Machine-learning estimates, not calculations

When Al on Ga's site next to Hf on Ga's site in wurtzite GaN is calculated with surrogate HSE06, the binding energy (positive if they attract) (between neutral defects) is 0.02 eV.
When one P atom in place of a host Ga atom paired with one N atom in place of a host O atom at nearest-neighbour distance in beta-Ga2O3 (C2/m) is calculated with estimated HSE06, the association energy for N_O(0) + P_Ga(+2) → N_O–P_Ga(+2) is 0.16 eV.
When O in place of one N atom paired with a Li interstitial in cubic BN is calculated with ML-HSE06 (remark: shallow levels aren't counted), the thermodynamic charge transition level (+2/+1) from the valence band is 3.62 eV.
We ran surrogate HSE06 on La on Zr's site next to interstitial Mn in baddeleyite (ZrO2) and found that its binding energy (positive if they attract) (La_Zr(0) + Mn_i(+4) → La_Zr–Mn_i(+4)) is 0.49 eV.
We ran ML-estimated r2SCAN on migration of interstitial chromium in SnO2 (P42/mnm) (rutile, charge +1) and found that its rate-limiting migration barrier is 0.31 eV.
When N on O's site next to Nb on Si's site in quartz (SiO2) (P3221) is calculated with estimated HSE06 (remark: shallow levels aren't counted), the energy of the +2/+1 transition above the valence band top is 0.05 eV.
We ran ML-predicted r2SCAN on Ti migration by the vacancy mechanism in Al (Fm-3m) (fcc, on Al's site, paired with a vacancy of Al) and found that its migration barrier is 1.51 eV.
We ran estimated HSE06 on an interstitial K atom and the Sn-on-Al substitution on neighbouring sites in α-Al2O3 and found that its binding energy (attraction positive) for Sn_Al(-1) + K_i(-1) → Sn_Al–K_i(-2) is 1.14 eV.
When Y occupying one Sc site immediately neighbouring Cl at a site normally held by O in cubic Sc2O3 (Ia-3) is calculated with ML-estimated HSE06, the binding energy of the +1 complex is 0.16 eV.
We ran surrogate r²SCAN on interstitial vanadium diffusion in orthorhombic Si2N2O (+3 charge state) and found that its migration barrier is 0.93 eV.
When W migration by the vacancy mechanism in GaAs (F-43m) (zinc-blende, on Ga's site, paired with a vacancy of Ga, charge -2) is calculated with estimated HSE06, the migration enthalpy is 2.43 eV.
When Zr at a site normally held by Al in the first coordination shell of the Co interstitial in wurtzite AlN is calculated with estimated HSE06 (remark: shallow levels aren't counted), the E(0/-1) − E_VBM is 5.04 eV.